hexagonal Au3B3Ge7O22Th in P63mc, hexagonal; ML-r²SCAN shifted to the HSE06 gap; ν_d 29
tetragonal Cl6FNa4Tl in I-4, tetragonal; ML-r²SCAN shifted to the HSE06 gap; ν_d 19
rhombohedral AgCoF6Tl2 in R-3, rhombohedral; ML-r²SCAN+U shifted to the HSE06 gap; ν_d 24
rhombohedral AgInO8S2 in R-3, rhombohedral; ML-r²SCAN shifted to the HSE06 gap + SOC; ν_d 62
C11H16N2O3 in P-1; ML-r²SCAN+rVV10 shifted to the HSE06 gap; ν_d 34
BiScTeO6 in P-1; ML-r²SCAN+rVV10 shifted to the HSE06 gap; ν_d 23
cubic magnesium hexafluorozirconate; ML-r²SCAN shifted to the HSE06 gap; ν_d 85
SrCaSi8O18 in Immm; ML-r²SCAN shifted to the HSE06 gap; ν_d 82
triclinic Sb(CH3)(N3)2 in P-1, triclinic; ML-r²SCAN+rVV10 shifted to the HSE06 gap; ν_d 17
NaLaS2 in R-3m; ML-r²SCAN shifted to the HSE06 gap; ν_d 14
trigonal Ba2Cs2Mn3O12Te in P-3m1, trigonal; ML-r²SCAN+U shifted to the HSE06 gap; ν_d 21
YMgGeO5 in P-1; ML-r²SCAN+U shifted to the HSE06 gap; ν_d 46
tetragonal C15H12BrNO2Se in I-4, tetragonal; ML-r²SCAN+rVV10 shifted to the HSE06 gap; ν_d 14
orthorhombic F5MnO4PTh in Pnma, orthorhombic; ML-r²SCAN+rVV10 shifted to the HSE06 gap; ν_d 27
RbK2BiBr6 in R3; ML-r²SCAN+rVV10 shifted to the HSE06 gap; ν_d 18
orthorhombic CFN2Pa in Cmcm, orthorhombic; ML-r²SCAN+rVV10 shifted to the HSE06 gap; ν_d 10
BiCr2BO6 in C2/c; ML-r²SCAN shifted to the HSE06 gap; ν_d 24
K2AgBiSe2 in C2/m; ML-r²SCAN+rVV10 shifted to the HSE06 gap; ν_d 7
rhombohedral BaBr6CdTl2 in R3, rhombohedral; ML-r²SCAN+rVV10 shifted to the HSE06 gap; ν_d 20
triclinic C12H12P4O2S in P-1, triclinic; ML-r²SCAN+rVV10 shifted to the HSE06 gap; ν_d 20
monoclinic GdKNaNbO5 in Cc, monoclinic; ML-r²SCAN shifted to the HSE06 gap; ν_d 36
orthorhombic BrCl3Mg2 in Pmm2, orthorhombic; ML-r²SCAN+rVV10 shifted to the HSE06 gap; ν_d 46
orthorhombic C10H13F2N in Fdd2, orthorhombic; ML-r²SCAN+rVV10 shifted to the HSE06 gap; ν_d 36
ZnHgH4 in Pbcn; ML-r²SCAN with independent particles and HSE06's gap; ν_d 12
triclinic C24H32Sr6CoO12 in P-1, triclinic; ML-r²SCAN+rVV10 shifted to the HSE06 gap; ν_d 47
tetragonal Cl5KMnTl2 in I4/mcm, tetragonal; ML-r²SCAN+U+rVV10 shifted to the HSE06 gap; ν_d 24
monoclinic AlHTe in P21, monoclinic; ML-r²SCAN shifted to the HSE06 gap; ν_d 11
triclinic Br8Fe2KTl in P-1, triclinic; ML-r²SCAN+U+rVV10 shifted to the HSE06 gap; ν_d 8
orthorhombic F3LiNa2 in Immm, orthorhombic; ML-r²SCAN shifted to the HSE06 gap; ν_d 114
Dy4B4O11Br2 in C2/c; ML-r²SCAN shifted to the HSE06 gap; ν_d 46
KBi(SO4)Cl2 in P212121; ML-r²SCAN shifted to the HSE06 gap; ν_d 32
monoclinic Gd3K2LiSe6 in C2/m, monoclinic; ML-r²SCAN+rVV10 shifted to the HSE06 gap; ν_d 10